Estimates for ideal, clean interfaces

* γ-Ni (100) with a cubic LaRu2 (100) overlayer: ML-r2SCAN+rVV10 work of separation 3.77 J/m²